Properties predicted by machine learning

According to ML-r2SCAN+rVV10, Pt3Sn(111) bonded to W-terminated tungsten carbide (0001) (remark: this method failed a lab check) has an interface separation energy of 4.7 J/m².